A fitted model's guesses for possibly hypothetical materials

Formula  Method  Remark  Formation energy relative to the pure elements [eV per atom]
glassy Fe77Hf13Ti10  ML-DFT-r2SCAN  a learned potential made the glass  0.04
amorphous Co81B9Fe10  ML-DFT-r2SCAN  a learned potential made the glass  0.07
amorphous Co83B16Hf1  ML-DFT-r2SCAN  a learned potential made the glass  0.05
Sb41As7Se34Te18 glass  ML-r²SCAN+rVV10  a learned potential made the glass  -0.08
As62Sb23Se15 glass  ML-r²SCAN+rVV10  a learned potential made the glass  0.07
Sr76N21Mo3 glass  ML-DFT-r2SCAN  a learned potential made the glass  -0.33
Ge21Se76Te3 glass  ML-r²SCAN+rVV10  a learned potential made the glass  -0.10
Ge10S90 glass  ML-r²SCAN+rVV10  a learned potential made the glass  -0.03